{"formula": "Si0.5625Ge0.3125Sn0.125/Si0.65625Ge0.21875Sn0.125 on GaAs(001)", "xc": "ML-HSE06 with spin–orbit coupling", "remark": "this method failed a lab check", "ΔE_v (first layer relative to the second layer) [eV]": 0.07}
{"formula": "junction between Ga₀.₈₁₂₅Al₀.₁₈₇₅Sb and Ga₀.₈₁₂₅In₀.₁₈₇₅Sb, coherently strained to (001)-oriented InP", "xc": "ML-HSE06 with spin–orbit coupling", "remark": "this method failed a lab check", "ΔE_v (first layer relative to the second layer) [eV]": -0.16}
{"formula": "CdSe/InAs on Al0.3125Ga0.6875Sb(001)", "xc": "ML-HSE06 with spin–orbit coupling", "remark": "this method failed a lab check", "ΔE_v (first layer relative to the second layer) [eV]": -0.78}
{"formula": "junction between AlSb₀.₃₁₂₅As₀.₆₈₇₅ and MgSe₀.₅₆₂₅S₀.₄₃₇₅, coherently strained to (001)-oriented GaAs", "xc": "ML-HSE06 with spin–orbit coupling", "remark": "this method failed a lab check", "ΔE_v (first layer relative to the second layer) [eV]": 2.29}
{"formula": "junction between Al₀.₄₃₇₅In₀.₅₆₂₅As and GaSb₀.₇₅As₀.₂₅, coherently strained to (001)-oriented In₀.₆₈₇₅Ga₀.₃₁₂₅As", "xc": "ML-HSE06 with spin–orbit coupling", "remark": "this method failed a lab check", "ΔE_v (first layer relative to the second layer) [eV]": -0.78}
{"formula": "junction between Ga₀.₅In₀.₅P and In₀.₃₁₂₅Al₀.₆₈₇₅As₀.₅₆₂₅Sb₀.₄₃₇₅, coherently strained to (001)-oriented GaAs", "xc": "ML-HSE06 with spin–orbit coupling", "remark": "this method failed a lab check", "ΔE_v (first layer relative to the second layer) [eV]": -0.91}
{"formula": "junction between GaAs and Cd₀.₄₃₇₅Zn₀.₅₆₂₅S, coherently strained to (001)-oriented GaAs", "xc": "ML-HSE06 with spin–orbit coupling", "remark": "this method failed a lab check", "ΔE_v (first layer relative to the second layer) [eV]": 1.46}
{"formula": "InAs/In0.0625Ga0.9375As0.25Sb0.75 on In0.0625Ga0.9375Sb(001)", "xc": "ML-HSE06 with spin–orbit coupling", "remark": "this method failed a lab check", "ΔE_v (first layer relative to the second layer) [eV]": -0.51}
{"formula": "junction between In₀.₇₅Al₀.₂₅As₀.₁₈₇₅P₀.₈₁₂₅ and Ga₀.₀₆₂₅In₀.₉₃₇₅P, coherently strained to (001)-oriented GaAs", "xc": "ML-HSE06 with spin–orbit coupling", "remark": "this method failed a lab check", "ΔE_v (first layer relative to the second layer) [eV]": -0.05}
{"formula": "junction between Ga₀.₆₂₅Al₀.₃₇₅N and In₀.₁₂₅Al₀.₅₆₂₅Ga₀.₃₁₂₅N, coherently strained to (10−10)-oriented ZnO", "xc": "ML-HSE06 with spin–orbit coupling", "remark": "this method failed a lab check", "ΔE_v (first layer relative to the second layer) [eV]": 0.01}
{"formula": "junction between Ga₀.₃₇₅In₀.₆₂₅As and Al₀.₄₃₇₅In₀.₅₆₂₅As, coherently strained to (001)-oriented In₀.₅₆₂₅Ga₀.₄₃₇₅As", "xc": "ML-HSE06 with spin–orbit coupling", "remark": "this method failed a lab check", "ΔE_v (first layer relative to the second layer) [eV]": 0.25}
{"formula": "junction between Ga₀.₇₅In₀.₂₅As and AlSb₀.₃₇₅As₀.₆₂₅, coherently strained to (110)-oriented InAs₀.₈₇₅Sb₀.₁₂₅", "xc": "ML-HSE06 with spin–orbit coupling", "remark": "this method failed a lab check", "ΔE_v (first layer relative to the second layer) [eV]": 0.21}